Machine-learning estimates, not calculations

ML-estimated HSE06 run on zircon-type hafnium(IV) silicate, interstitial Be atom complexed with an interstitial F atom (Be_i–F_i) (remark: shallow levels aren't counted) finished: transition level above valence band (-1/-3) = 7.13 eV
surrogate HSE06 run on monoclinic hafnium(IV) oxide (space group P2_1/c), F-on-O substitution complexed with an interstitial Li atom (F_O–Li_i) (remark: shallow levels aren't counted) finished: transition level below conduction band (0/-2) = 0.08 eV
estimated HSE06 run on HfZrO4 (space group Pc), Al on Zr's site next to a vacancy of Hf, an ordered alloy finished: binding energy (positive if they attract) (Al_Zr(-1) + v_Hf(-4) → Al_Zr–v_Hf(-5)) = -0.07 eV
estimated HSE06 run on corundum (aluminum(III) oxide), Br-on-O substitution complexed with a Li-on-Al substitution (BrO–LiAl) finished: binding energy (positive if they attract) (Br_O(+1) + Li_Al(-2) → Br_O–Li_Al(-1)) = 1.71 eV
ML-HSE06 run on rutile germanium(IV) oxide, In-on-Ge substitution complexed with an interstitial N atom (In_Ge–N_i) finished: binding energy (positive if they attract) (In_Ge(-1) + N_i(-1) → In_Ge–N_i(-2)) = -0.44 eV
estimated HSE06 run on MgO (space group Fm-3m), Fe on Mg's site next to Re on Mg's site (remark: shallow levels aren't counted) finished: transition level above valence band (+1/0) = 4.77 eV
estimated r2SCAN run on 4H-carborundum (space group P6_3mc), Sr–vacancy pair moving on the C sublattice, net charge -4 finished: migration barrier = 4.35 eV
ML-predicted HSE06 run on zinc-blende gallium monoarsenide (space group F-43m), Se-on-As substitution complexed with an interstitial Li atom (Se_As–Li_i) finished: binding energy (positive if they attract) (Se_As(+1) + Li_i(+1) + 2 e⁻ → Se_As–Li_i(0)) = -0.12 eV
ML-estimated HSE06 run on zinc-blende GaP (space group F-43m), Sc on Ga's site next to Te on P's site finished: binding energy (positive if they attract) (between neutral defects) = 0.07 eV
estimated HSE06 run on alpha-beryllium monoxide, C-on-O substitution complexed with the O vacancy (CO–VO) (remark: shallow levels aren't counted) finished: transition level above valence band (-2/-4) = 9.2 eV
estimated HSE06 run on monoclinic indium gallium zinc oxide (space group P2/m), O vacancy complexed with an interstitial Mn atom (V_O–Mn_i), chemically ordered alloy finished: binding energy (positive if they attract) (v_O(0) + Mn_i(+1) → v_O–Mn_i(+1)) = 0.95 eV
estimated HSE06 run on monoclinic zirconium(IV) oxide (space group P2_1/c), Ba-on-Zr substitution complexed with a Cl-on-O substitution (BaZr–ClO) finished: binding energy (positive if they attract) (Ba_Zr(+1) + Cl_O(+3) → Ba_Zr–Cl_O(+4)) = 0.77 eV
ML-HSE06 run on anatase TiO2 (space group I41/amd), As on O's site next to Sc on Ti's site (remark: shallow levels aren't counted) finished: transition level above valence band (0/-2) = 2.64 eV
ML-r2SCAN run on CaF2 (space group Fm-3m), S migration by the interstitial mechanism, fluorite-type, charge +2 finished: migration barrier = 1.2 eV
ML-estimated HSE06 run on zinc-blende CdTe (space group F-43m), C on Te's site next to I on Te's site finished: binding energy (positive if they attract) (Fermi level at mid-gap) = 0.65 eV
ML-predicted r2SCAN run on zinc-blende ZnSe (space group F-43m), Sn–vacancy pair moving on the Zn sublattice, net charge 0 finished: migration barrier = 1.58 eV
ML-estimated HSE06 run on 2H-WS2 (space group P63/mmc), Al on W's site next to Li on W's site (remark: shallow levels aren't counted) finished: transition level above valence band (-1/-2) = 0.56 eV
ML-estimated HSE06 run on A-type lanthanum sesquioxide, Al-on-La substitution complexed with a Ga-on-La substitution (AlLa–GaLa) finished: binding energy (positive if they attract) (Al_La(+1) + Ga_La(0) → Al_La–Ga_La(+1)) = 0.23 eV
surrogate HSE06 run on zincite (zinc monoxide), C-on-O substitution complexed with a N-on-O substitution (CO–NO) finished: binding energy (positive if they attract) (between neutral defects) = 1.03 eV
ML-predicted r2SCAN run on zircon-type ZrSiO4 (space group I4_1/amd), diffusion of interstitial Ni, singly positive finished: migration barrier = 0.37 eV
estimated HSE06 run on wurtzite aluminium nitride (space group P6_3mc), As-on-Al substitution complexed with a Ca-on-Al substitution (AsAl–CaAl) finished: binding energy (positive if they attract) (Fermi level at mid-gap) = 1.3 eV
ML-predicted HSE06 run on monoclinic gallium sesquioxide, Al-on-Ga substitution complexed with a P-on-O substitution (AlGa–PO) finished: binding energy (positive if they attract) (between neutral defects) = -0.23 eV
estimated HSE06 run on ceria (CeO2) (space group Fm-3m), As on O's site next to Li on Ce's site (remark: shallow levels aren't counted) finished: transition level below conduction band (+2/0) = 1.39 eV
ML-r2SCAN run on bixbyite scandium sesquioxide (space group Ia-3), Se–vacancy pair moving on the O sublattice, net charge 0 finished: migration barrier = 2.96 eV